- trigonal PdTiIrO6 in P312: ML-r2SCAN ratio of bulk modulus to shear modulus 2.32
- Gd3Pd5 in Cmcm: ML-r2SCAN ratio of bulk modulus to shear modulus 4.12
- monoclinic Na2P2Se6 in P21/m: ML-r2SCAN ratio of bulk modulus to shear modulus 2.67
- tetragonal Ni2IrGe in I4/mcm: ML-r2SCAN ratio of bulk modulus to shear modulus 2.55
- monoclinic FePd4Au in C2/m: ML-r2SCAN ratio of bulk modulus to shear modulus 3.58
- rhombohedral Ba3Pd3Se2S4 in R-3m: ML-r2SCAN+rVV10 ratio of bulk modulus to shear modulus 2.74
- tetragonal Co2Pd2CaP in P4mm: ML-r2SCAN ratio of bulk modulus to shear modulus 2.54
- orthorhombic Cs2Y4SnGe2O13 in Pnma: ML-r2SCAN ratio of bulk modulus to shear modulus 1.94
- orthorhombic InPt2Sn2 in Pmmn: ML-r2SCAN ratio of bulk modulus to shear modulus 3.38
- cubic SnTaRuGa in F-43m: ML-r2SCAN ratio of bulk modulus to shear modulus 4.37
- Y3Po4 in R3m: ML-r2SCAN+rVV10 ratio of bulk modulus to shear modulus 2.16
- monoclinic RuAu3In in Cm: ML-r2SCAN ratio of bulk modulus to shear modulus 4.39
- Ca8Ga3Cu2SbIr6 in P-4m2: ML-r2SCAN ratio of bulk modulus to shear modulus 2.29
- tetragonal Tl5Po2Cl in I4/mcm: ML-r2SCAN+rVV10 ratio of bulk modulus to shear modulus 2.17
- monoclinic Pm3SbO3 in C2/m: ML-r2SCAN ratio of bulk modulus to shear modulus 2.29
- monoclinic C2H2KLa5O2 in P21/c: ML-r2SCAN+rVV10 ratio of bulk modulus to shear modulus 1.82